Machine-learning estimates, not calculations

Q: What does ML-estimated r²SCAN+rVV10 give for monoclinic SrAl4O7(100) with an orthorhombic FeB(001) overlayer (remark: this method failed a lab check: work of separation)?
A: The work of separation is 0.84 J/m².

Q: What does ML-estimated r²SCAN+rVV10 give for Cmcm SrSn(001) on F-43m YNiBi(110) (remark: this method failed a lab check: work of separation)?
A: The work of separation is 1.33 J/m².

Q: What does ML-estimated r²SCAN+rVV10 give for Os(0001) on BaO-ended BaSnO3(001) (cubic perovskite structure) (remark: this method failed a lab check: a work of adhesion's change between two substrates)?
A: The work of separation is 0.76 J/m².

Task: estimate the ML-estimated r²SCAN+rVV10 result for Cmcm TaB(010) on Fd-3m Si(110) (remark: this method failed a lab check: work of separation).
Answer: work of separation 4.53 J/m²

Task: estimate the ML-estimated r²SCAN+rVV10 result for Au(111) in contact with NiGe(111) (MnP type) (remark: this method has passed no lab check, and failed one on pairs that react).
Answer: work of separation 2.18 J/m²

Q: What does ML-estimated r²SCAN+rVV10 give for cubic ScF3(100) with a hexagonal Zr5Al3C(10-10) overlayer (remark: this method failed a lab check: work of separation)?
A: The work of separation is 0.85 J/m².

Q: What does ML-estimated r²SCAN+rVV10 give for hexagonal Ta2GaC(0001) with a tetragonal IrO2(101) overlayer?
A: The work of separation is 5.8 J/m².

Task: estimate the ML-estimated r²SCAN+rVV10 result for cubic CdF2(111) with a cubic Pd3Sn(100) overlayer (remark: this method failed a lab check: work of separation).
Answer: work of separation 0.75 J/m²

Q: What does ML-estimated r²SCAN+rVV10 give for trigonal SnSe2(0001) with an orthorhombic Sc2Se3(001) overlayer?
A: The work of separation is 0.31 J/m².

Task: estimate the ML-estimated r²SCAN+rVV10 result for CuAu(101) on Ta2Si(101) (CuAl2 structure) (remark: this method has passed no lab check, and failed one on pairs that react).
Answer: work of separation 3.3 J/m²

Task: estimate the ML-estimated r²SCAN+rVV10 result for orthorhombic Cr3C(001) with a tetragonal ZrSiS(001) overlayer.
Answer: work of separation 2.69 J/m²

Task: estimate the ML-estimated r²SCAN+rVV10 result for orthorhombic SiS2(010) with a cubic Ir(100) overlayer (remark: this method failed a lab check: work of separation).
Answer: work of separation 2.4 J/m²

Q: What does ML-estimated r²SCAN+rVV10 give for cubic FeS2(100) with a cubic ScRh3(100) overlayer (remark: this method failed a lab check: work of separation)?
A: The work of separation is 2.95 J/m².

Q: What does ML-estimated r²SCAN+rVV10 give for cubic LaSn3(111) with a tetragonal Sn(110) overlayer?
A: The work of separation is 1.19 J/m².

Q: What does ML-estimated r²SCAN+rVV10 give for rhombohedral LaAlO3(11-20) with a cubic Lu2O3(110) overlayer?
A: The work of separation is 1.84 J/m².

Task: estimate the ML-estimated r²SCAN+rVV10 result for Y(0001) in contact with Ti-terminated Ti3SiC2(0001) (312 MAX type) (remark: this method has passed no lab check, and failed one on pairs that react).
Answer: work of separation 3.04 J/m²

Task: estimate the ML-estimated r²SCAN+rVV10 result for cubic Na(111) with a trigonal NiTe2(0001) overlayer.
Answer: work of separation 1.05 J/m²

Q: What does ML-estimated r²SCAN+rVV10 give for orthorhombic Ga(001) with a hexagonal TaS2(0001) overlayer?
A: The work of separation is 0.85 J/m².

Q: What does ML-estimated r²SCAN+rVV10 give for hexagonal YCu5(0001) with an orthorhombic YSi(010) overlayer?
A: The work of separation is 2.49 J/m².

Task: estimate the ML-estimated r²SCAN+rVV10 result for tetragonal OsAl2(001) with a cubic Ti3AlC(100) overlayer (remark: this method failed a lab check: work of separation).
Answer: work of separation 3.08 J/m²

Task: estimate the ML-estimated r²SCAN+rVV10 result for rhombohedral Ca2Pt3O8(0001) with a cubic YH2(111) overlayer (remark: this method failed a lab check: work of separation).
Answer: work of separation 4.19 J/m²

Task: estimate the ML-estimated r²SCAN+rVV10 result for Fd-3m HfMo2(111) on R-3m CdCl2(0001) (remark: this method failed a lab check: work of separation).
Answer: work of separation 1.19 J/m²

Task: estimate the ML-estimated r²SCAN+rVV10 result for hexagonal LiO(11-20) with a cubic K3AuO(110) overlayer.
Answer: work of separation 1.25 J/m²

Task: estimate the ML-estimated r²SCAN+rVV10 result for cubic AlAs(111)A with a cubic GaAs(111)A overlayer.
Answer: work of separation 1.68 J/m²

Q: What does ML-estimated r²SCAN+rVV10 give for monoclinic ZnV2O6(10-1) with a hexagonal NbSe2(0001) overlayer (remark: this method failed a lab check: work of separation)?
A: The work of separation is 0.3 J/m².

Q: What does ML-estimated r²SCAN+rVV10 give for tetragonal Ta2Ni(211) with a hexagonal Hf3Al3C5(0001) overlayer?
A: The work of separation is 3.6 J/m².

Task: estimate the ML-estimated r²SCAN+rVV10 result for cubic GaAs(100) with a cubic Co2MnGe(100) overlayer (remark: this method failed a lab check: work of separation).
Answer: work of separation 3.08 J/m²

Q: What does ML-estimated r²SCAN+rVV10 give for Fm-3m GeTe(111) on P-3m1 SrMg2As2(0001)?
A: The work of separation is 0.78 J/m².

Q: What does ML-estimated r²SCAN+rVV10 give for cubic Na(110) with an orthorhombic VB(010) overlayer?
A: The work of separation is 1.49 J/m².

Task: estimate the ML-estimated r²SCAN+rVV10 result for cubic HgF2(110) with a cubic SrTiO3(110) overlayer.
Answer: work of separation 2.24 J/m²

Task: estimate the ML-estimated r²SCAN+rVV10 result for hexagonal Pd2Ge(10-10) with a hexagonal Zr2InN(0001) overlayer.
Answer: work of separation 4.22 J/m²

Q: What does ML-estimated r²SCAN+rVV10 give for TiSi2(111) (Fddd) with a tetragonal YSi2(001) overlayer?
A: The work of separation is 1.99 J/m².